Estimated by a model fitted to DFT

Q: What does surrogate r2SCAN+rVV10 give for P63/mmc Ho(0001) on Fm-3m HoTe(100)?
A: The interface separation energy is 1.47 J/m^2.

Q: What does surrogate r2SCAN+rVV10 give for AgScO2(0001) on a K2Te(111) substrate?
A: The interface separation energy is 1.5 J/m^2.

Q: What does surrogate r2SCAN+rVV10 give for CoSi2(110) on a Fe2B(211) substrate?
A: The interface separation energy is 4.11 J/m^2.

Task: estimate the surrogate r2SCAN+rVV10 result for Ta2N(0001) on a Cu2CdSnTe4(001) substrate (remark: this method failed a lab check: work of separation).
Answer: interface separation energy 2.63 J/m^2

Q: What does surrogate r2SCAN+rVV10 give for Cu3Au(100) on a BiInO3(110) substrate (remark: this method failed a lab check: work of separation)?
A: The interface separation energy is 1.01 J/m^2.

Q: What does surrogate r2SCAN+rVV10 give for Fm-3m Pt(100) on R-3m SnSb2Te4(0001) (remark: this method failed a lab check: work of separation)?
A: The interface separation energy is 2.03 J/m^2.

Q: What does surrogate r2SCAN+rVV10 give for Ti2AlN(0001) on a Mo2N(101) substrate?
A: The interface separation energy is 4.67 J/m^2.

Task: estimate the surrogate r2SCAN+rVV10 result for the anti-CdI2-structured Nb2C(01−12)–Sn(100) interface (remark: this method has passed no lab check, and failed one on pairs that react).
Answer: work of interfacial separation per unit area 2.46 J/m^2

Q: What does surrogate r2SCAN+rVV10 give for Pm-3n Nb3Pt(111) on P-3m1 La2O2S(0001) (remark: this method failed a lab check: work of separation)?
A: The interface separation energy is 2.65 J/m^2.

Task: estimate the surrogate r2SCAN+rVV10 result for P-3m1 PdTe2(0001) on P-6m2 NbN(10-10).
Answer: interface separation energy 0.52 J/m^2

Task: estimate the surrogate r2SCAN+rVV10 result for the lithium niobate-structured LiNbO3(11−20)–Li(110) interface (remark: this method failed a lab check: a work of adhesion's change between two substrates).
Answer: work of interfacial separation per unit area 1.69 J/m^2

Q: What does surrogate r2SCAN+rVV10 give for I4/mmm TiAl3(112) on Fm-3m SrO(100) (remark: this method failed a lab check: work of separation)?
A: The interface separation energy is 1.14 J/m^2.

Task: estimate the surrogate r2SCAN+rVV10 result for Pm-3m LuMg(100) on F-43m ErAuSn(110) (remark: this method failed a lab check: work of separation).
Answer: interface separation energy 2.49 J/m^2

Q: What does surrogate r2SCAN+rVV10 give for P213 PdGa(110) on Im-3m Nb(110)?
A: The interface separation energy is 3.55 J/m^2.

Task: estimate the surrogate r2SCAN+rVV10 result for the SiO2(0001) (quartz type)–RuAl(110) interface (remark: this method failed a lab check: a work of adhesion's change between two substrates).
Answer: work of interfacial separation per unit area 0.32 J/m^2

Task: estimate the surrogate r2SCAN+rVV10 result for R-3m LaCuO2(01-12) on Pnma MgB4(101).
Answer: interface separation energy 1.61 J/m^2